Throughout this document, values are a machine-learned model's estimates of what the named functional would produce, not calculations or measurements. Some random noise has been added.

The estimated DFT-r2SCAN functional places the dopant segregation energy (best interface site relative to the semiconductor interior, negative if the interface is preferred) for one Fe atom in an interstitial position placed at the TiRu (relaxed from COD 1537946)-on-Si(001) interface (remark: an idealized interface) at -2.4 eV.
For Ga substituting for Ge at the buried interface of Lu3Si5-covered Ge(001) (remark: an idealized interface), the segregation energy (final minus initial energy as the dopant leaves the semiconductor interior for the best interface site) expected from estimated DFT-r2SCAN is about -0.94 eV.
At the estimated DFT-HSE06 level, the association energy (energy released on pairing) for neutral pair from neutral constituents for Mo on Si's site next to Na on Si's site in 4H-SiC (P63mc) is 1.6 eV.
In this work, the pair binding energy (neutral pair from neutral constituents, isolated defects minus complex) for interstitial Al next to interstitial Cu in 2H-WSe2 (P63/mmc) at the estimated DFT-HSE06 level is 0.48 eV.
The estimated DFT-r2SCAN value of the interfacial work of separation for an interface holding an amount of S equivalent to 1/3 ML between Pd(001) and W-ended CuAl2-structured W2B(001) (remark: not checked against measurements) is about 2.15 J/m2.
If estimated DFT-r2SCAN is used for the Be(0001)-on-Nb-ended aluminium diboride-structured NbB2(0001) interface carrying C at 10.3 atoms per nm² (remark: not checked against measurements), the resulting film-substrate work of separation (including relaxation, with the impurity remaining on the surface where it is more stable) is 4.1 J/m2.
The estimated DFT-HSE06 data give the binding energy of the complex for neutral pair from neutral constituents (isolated defects minus complex) for the C<sub>In</sub>-Te<sub>P</sub> associate in InP as 1.2 eV.
At the estimated DFT-HSE06 level, the binding energy of the complex (energy cost of separating the pair) for neutral pair from neutral constituents for S on Si's site next to Zn on Si's site in diamond cubic Si (Fd-3m) is 2.69 eV.
The short answer is that the estimated DFT-r2SCAN relaxed separation work (lower of the values for leaving the impurity on the film or on the substrate) for an overlayer of Rh(111) on fluorite-structured ThO2(111) with S at 3/4 monolayer coverage at the buried interface (remark: not checked against measurements) is 0.3 J/m2.
Modelling the Te-on-Si substitution located at the Si(111)/Ni3Ge (Cu3Au type) boundary (remark: an idealized interface) with estimated DFT-r2SCAN, one finds that the segregation energy (energy change on moving the dopant from inside the semiconductor to its most stable interface site) is -1.8 eV.
Modelling the C-on-Si substitution at the interface between a-Al0.6Si0.4O1.7 and Si(001) (remark: an idealized interface; a learned potential made the glass) with estimated DFT-r2SCAN, one finds that the best-site segregation energy is -0.7 eV.
Method: estimated DFT-HSE06; property: binding energy (energy released on pairing) for neutral defects; structure: the carbon–ruthenium complex (C_O–Ruᵢ) in zircon-type ZrSiO₄; value: 5.1 eV.
This section concerns an antimony–gold defect pair (Sb_Se–Au_i) in zinc-blende ZnSe, whose pair binding energy (> 0 is attractive) for neutral defects in estimated DFT-HSE06 is about 1.12 eV.
Entry for Tl(0001) in contact with ζ-Fe2N-structured W2C(101) across an interface containing 11.8 atoms/nm² of Ti (remark: this method has passed no lab check, and failed one on pairs that react): estimated r2SCAN+rVV10 film-substrate work of separation (including relaxation, with the impurity remaining on the surface where it is more stable) = 2.4 J/m2.
The table lists the estimated r2SCAN+rVV10 separation energy per unit area (after relaxation, impurity kept on the side that minimizes the energy) for Pb(111) on rock salt-structured NaCl(110) with B at a coverage of 0.40 ML where the two meet (remark: this method failed a lab check: a work of adhesion's change between two substrates) as 0.28 J/m2.
